Machine-learning estimates, not calculations

[surrogate HSE] zinc-blende SiGe in F-43m, N on Ge's site next to Sn on Ge's site, an ordered alloy: pairing energy ((N_{Ge}-Sn_{Ge})^• from N_{Ge}^• + Sn_{Ge}^×, positive if bound) = 0.21 eV
[ML-predicted HSE] zincite (zinc monoxide), Na_{i}–Ti_{Zn} center: pairing energy ((Ti_{Zn}-Na_{i})^•• from Ti_{Zn}^• + Na_{i}^•, positive if bound) = -0.54 eV
[estimated HSE] monoclinic gallium sesquioxide, O_{i}–Co_{i} center: pairing energy (Fermi level at the host's own trapped hole's level, positive if bound) = -0.59 eV
[ML-HSE] 4H-carborundum in P63mc, hexagonal, Cl_{i}–As_{Si} center: pairing energy ((As_{Si}-Cl_{i})^•• from As_{Si}^• + Cl_{i}^•, positive if bound) = -0.48 eV
[ML-HSE] hafnon (hafnium(IV) silicate), Zr_{Hf}–N_{O} center: pairing energy ((N_{O}-Zr_{Hf})′′ from N_{O}′ + Zr_{Hf}′, positive if bound) = -0.5 eV
[surrogate HSE] monoclinic hafnium(IV) oxide, Cr_{i}–C_{i} center: pairing energy ((C_{i}-Cr_{i})^•••••• from C_{i}^•••• + Cr_{i}^••, positive if bound) = -1.22 eV
[ML-predicted HSE] tetragonal germanium(IV) oxide, Cl_{i}–Na_{Ge} center: pairing energy (neutral pair from neutral constituents, positive if bound) = 4.95 eV
[surrogate HSE] Si2N2O in Cmc21, O on N's site next to Ti on Si's site: pairing energy ((O_{N}-Ti_{Si})′′ from O_{N}′ + Ti_{Si}′, positive if bound) = 0.39 eV
[surrogate HSE] cubic gallium(III) antimonide, K_{Ga}–Ga_{Sb} center: pairing energy ((Ga_{Sb}-K_{Ga})^• from Ga_{Sb}^× + K_{Ga}^× + h⁺, positive if bound) = 1.07 eV
[ML-estimated HSE] diamond cubic elemental silicon in Fd-3m, cubic, K_{i}–Al_{Si} center: pairing energy ((Al_{Si}-K_{i})^× from Al_{Si}′ + K_{i}^•, positive if bound) = 0.58 eV
[ML-HSE] rutile SnO2 in P42/mnm, Ta on Sn's site next to interstitial N: pairing energy (Fermi level at the conduction band minimum, positive if bound) = 1.19 eV
[ML-HSE] zinc-blende InP in F-43m, Ga on P's site next to a vacancy of In: pairing energy ((Ga_{P}-V_{In})^••• from Ga_{P}^•• + V_{In}^× + h⁺, positive if bound) = 3.63 eV